Values estimated by a neural network for real and hypothetical materials.

With ML-r²SCAN, we obtain for Sc2GeSe2 (P4/nmm, tetragonal) a formation energy of -1.52 eV/atom.
With ML-r2SCAN+rVV10, we obtain for orthorhombic LaScO3(100) covered by PbFCl-type LaSF(001), lattice match 4 (remark: this method failed a lab check) a work of separation of 1.28 J/m².
Calculations on BiSbS3 (P21/c) with ML-HSE yield a predicted band gap of 1.96 eV.
Calculations on GdAlO3 (gadolinium orthoaluminate) (R-3, rhombohedral) with ML-r²SCAN (remark: without LO-TO splitting) yield a highest zone-center phonon frequency of 697 cm-1.
With ML-r²SCAN, we obtain for the interface between crystalline SrWC2 and amorphous Al2O3 (remark: a learned potential made the glass; this method failed a lab check) an effective work function of 3.58 eV.
Calculations on GeSbTe glass (atomic ratio Ge:Sb:Te = 21:12:67) with ML-r²SCAN (remark: a learned potential made the glass) yield a static dielectric constant of 34.9.
Calculations on the (110) face of Ba4As2Se (I-42d, tetragonal) with ML-r2SCAN+rVV10 yield a surface energy of 0.71 J/m2.
With ML-r2SCAN+rVV10, we obtain for the Y_Fr–Fr_Y double antisite in Y2Fr3Cl9 (P-3m1, trigonal) (charge: 0) an energy to exchange two nearby atoms of 3.71 eV.
Calculations on Ag3Sc3K4Cs2I18 (Pm, monoclinic) with ML-r²SCAN yield a formation energy of -1.34 eV/atom.
With ML-r2SCAN+rVV10 with HSE06 band edges, we obtain for a C-for-Sb substitution in AlSr3Sb3 (Cmce, orthorhombic) (in the growth that favours it most) (remark: further charges may be stable) a formation energy with Fermi level in mid gap of 2.54 eV.
With ML-r2SCAN+rVV10 with HSE06 band edges, we obtain for Fe on Te's site in GaTe (P63/mmc) (remark: further charges may be stable) a transition level above valence band (+1/0) of 0.01 eV.
With ML-r²SCAN, we obtain for Pd6Ag2Zn2Hf (Cm, monoclinic) a predicted band gap of 0.00 eV.
Calculations on Si–Ta–Al–O–N glass (17.5 at.% Si, 11.7 at.% Ta, 5.1 at.% Al, 53.2 at.% O and 12.5 at.% N) with ML-r²SCAN (remark: a learned potential made the glass) yield a formation energy of -2.52 eV/atom.
With ML-r²SCAN, we obtain for Ti2PbRb2O6 (I4/mmm, tetragonal) a shear modulus of 32.5 GPa.
With ML-r²SCAN, we obtain for a neutral Co vacancy defect in NiCo2FeN (P4/mmm, tetragonal) (Co-rich) a formation energy of 0.75 eV.
Calculations on the (112) face of Zn3Rh4Ti (P4/mmm, tetragonal) with ML-r²SCAN yield an adsorption energy of H by r2SCAN of -0.81 eV.